MnCoGa2 [I4/mmm, no. 139] was studied in ML-DFT-r2SCAN, where its predicted Eg equals 0.00 eV.